Estimated by a model fitted to DFT

[ML-estimated r²SCAN+rVV10] hexagonal Pd2Si(11-21)/monoclinic NbSb2(10-1) junction: separation work = 1.64 J m-2
[ML-estimated r²SCAN+rVV10] Ba(110) on ZrC(001) (rock salt type) (remark: this method has passed no lab check, and failed one on pairs that react): ideal work of separation (W_sep) = 1.14 J m-2
[ML-estimated r²SCAN+rVV10] orthorhombic CaTiO3(100)/monoclinic PbTi3O7(100) junction: separation work = 1.08 J m-2
[ML-estimated r²SCAN+rVV10] cubic LaSb(100)/hexagonal WSe2(0001) junction (remark: this method failed a lab check: work of separation): separation work = 0.37 J m-2
[ML-estimated r²SCAN+rVV10] cubic TiNiSn(110)/cubic SrMnO3(110) junction: separation work = 2.83 J m-2
[ML-estimated r²SCAN+rVV10] cubic YB6(111)/tetragonal TaO2(101) junction: separation work = 2.27 J m-2
[ML-estimated r²SCAN+rVV10] hexagonal Ru(10-11)/trigonal GeO2(10-10) junction (remark: this method failed a lab check: work of separation): separation work = 2.96 J m-2
[ML-estimated r²SCAN+rVV10] cubic Xe(100)/rhombohedral Bi2Se3(0001) junction: separation work = 0.17 J m-2
[ML-estimated r²SCAN+rVV10] cubic TmIn3(110)/cubic TiW(110) [bcc (110)] junction: separation work = 2.96 J m-2
[ML-estimated r²SCAN+rVV10] hexagonal NbAu2(11-20)/tetragonal LaOBr(001) junction (remark: this method failed a lab check: work of separation): separation work = 0.69 J m-2
[ML-estimated r²SCAN+rVV10] tetragonal WO3(001)/orthorhombic Ge2ON2(110) junction: separation work = 0.82 J m-2
[ML-estimated r²SCAN+rVV10] Pm-3n V3Ge(111) on P213 PtAl(111): separation work = 4.81 J m-2
[ML-estimated r²SCAN+rVV10] hexagonal Re(0001)/cubic Nb3Te(111) junction: separation work = 4.18 J m-2
[ML-estimated r²SCAN+rVV10] cubic TiRu(100)/tetragonal Ta3B2(110) junction: separation work = 5.31 J m-2
[ML-estimated r²SCAN+rVV10] cubic ZrO2(110)/HfO2(110) [Pca2_1] junction: separation work = 3.76 J m-2
[ML-estimated r²SCAN+rVV10] cubic K(110)/tetragonal Na2HgO2(110) junction (remark: this method failed a lab check: work of separation): separation work = 0.56 J m-2